crystal & functional & remark & work of separation [J/m²] \\
\hline
film of I-42d CuGaSe2(101) on Pnma GdGaO3(001) & ML-r2SCAN+rVV10 & this method failed a lab check & 0.93 \\
P42/mnm TiO2(100) on Cm AlGa3N4(010) [wurtzite (11-20)] & ML-r2SCAN+rVV10 & this method failed a lab check & 1.42 \\
film of Im-3m W(110) on I-42d CdSnAs2(110) & ML-r2SCAN+rVV10 & this method failed a lab check & 2.66 \\
film of Pnma PdSi(011) on Pmmn Cu3Sn(100) & ML-r2SCAN+rVV10 & this method failed a lab check & 2.13 \\
film of P-4m2 HgCdTe2(001) [zincblende (100)] on Fm-3m CaTe(100) & ML-r2SCAN+rVV10 & this method failed a lab check & 0.39 \\
film of P-3m1 Sb2Te(0001) on I4/m Ti5Te4(110) & ML-r2SCAN+rVV10 & this method failed a lab check & 0.47 \\
P-3m1 Ag2BaS2(0001) on P-31m SrSb2O6(10-12) & ML-r2SCAN+rVV10 & this method failed a lab check & 0.70 \\
film of P4_2/nmc ZrO2(101) on R-3m Ca2AsI(0001) & ML-r2SCAN+rVV10 & this method failed a lab check & 0.23 \\
film of P6_3/mmc Mg(0001) on Fm-3m ThN(111), fit 3 & ML-r2SCAN+rVV10 & this method failed a lab check & 2.02 \\
film of Im-3m V(110) on I4/mmm Ba2SnO4(001) & ML-r2SCAN+rVV10 & this method failed a lab check & 1.26 \\
film of P4_2/nmc ZrO2(001) on Pm-3m HoMg(110) & ML-r2SCAN+rVV10 & this method failed a lab check & 2.53 \\
P6/mmm YB2(11-20) on Cmcm Sr2Ta2O7(010) & ML-r2SCAN+rVV10 & this method failed a lab check & 1.49 \\
Fm-3m PbSe(110) on P6/mmm TaB2(10-11) & ML-r2SCAN+rVV10 & this method failed a lab check & 0.99 \\
R-3m CuInO2(11-20) on Imm2 Cu2GeTe3(010) & ML-r2SCAN+rVV10 & this method failed a lab check & 0.77 \\
P63/mmc AuSn(0001) on R-3c NaNO3(10-14) & ML-r2SCAN+rVV10 & this method failed a lab check & 0.28 \\
film of P4_2/mnm MoO2(100) on Fm-3m Xe(110) & ML-r2SCAN+rVV10 & this method failed a lab check & 0.12 \\